Output of a DFT surrogate (not calculations):

With ML-r2SCAN, we obtain for Mo$_{2}$O$_{8}$PtRu (P321) an average electron effective mass of 2.9 mₑ.
With ML-r2SCAN+U, we obtain for BaCoF$_{6}$V (P-31c) an average electron effective mass of 28 mₑ.